Neural-network predictions (not first-principles results)

compound, symmetry, method, refractive index
Ba3Mg2Cu2P4, I4mm, ML-DFT-r2SCAN, 3.13